Machine-learning estimates (not calculations).

ML-r2SCAN+rVV10 with HSE06 band edges predicts that monolayer GaTe on Ta2Se (remark: this method failed a lab check) has a barrier height Φ_Bn of 0.4 eV.